Machine-learning estimates.

* interface of Sr0.5Ca0.5TiO3 with Ba0.5Pb0.5Hf0.75Sn0.25O3 on a (001) AgTaO3 substrate: an ML model of a dielectric-dependent hybrid+SOC (remark: this method failed a lab check) band offset VBM(Sr0.5Ca0.5TiO3) − VBM(Ba0.5Pb0.5Hf0.75Sn0.25O3) -0.3 eV
* InSbTe3 (No. 160): ML-r²SCAN+rVV10 static dielectric constant ε0 82
* Ta4As5Ir3O5 (No. 2): ML-DFT-PBEsol bulk elastic modulus 125 GPa
* La4SbAsSe2(22-1) slab (No. 10): ML-r²SCAN+rVV10 surface energy γ 0.7 J/m^2
* CrSr gate electrode on amorphous ZrO2: ML-DFT-r2SCAN (remark: a learned potential made the glass; this method failed a lab check) effective work function 3.6 eV
* RbTaB2O6 (Pmn21), Ce on Ta's site: ML-r²SCAN with HSE06 band edges (remark: further charges may be stable) E(0/1−) - E_VBM 1.5 eV
* BiLiCdS3 (P21/m), (001) surface, from the bulk band edges: ML-DFT-r2SCAN valence band maximum below the vacuum level 5.7 eV
* amorphous (Al2O3)0.576(HfO2)0.305(B2O3)0.119: ML-r²SCAN+rVV10 (remark: a learned potential made the glass) formation energy -3.2 eV per atom